Estimates, from a fitted model

Each compound, then its ML-estimated θ_D [K]
Cl10Ga3Hg: 147
CdCo4Lu: 292
ErPdYb: 159
Ga4Mo3Y2: 355
BeI: 205
As2EuPt: 209
NbGe2C: 403
As4Ce2Rh7: 291
GeNdNi: 260
CsAl0.94Ga0.06Si: 237
ZnIn2Se3.34Te0.66 (I-42m): 203
FeTa2Se4: 224
Na5S3: 353
O2PbTa: 221
La2Mn3Si5: 432
GdMoAsO: 288
BCeFe4: 378
Nd2O7Pd2: 445
Ni10.5Cu4.5Si4: 402
PtI2: 120
CaGa2Ir3: 317
GePd2Zr: 225
Si2.92Ge0.9894S0.0306Te2: 234
Yb8Ga3Co: 171
K2Na3As3: 239
B2PRu5: 415
Ti0.5Ni2Sn2.5: 304
GaLiSi2Sr2: 344
Re2Te8W4: 148
Ge7Mo3: 506
K3Eu2I7: 125
Ge6MgV6: 508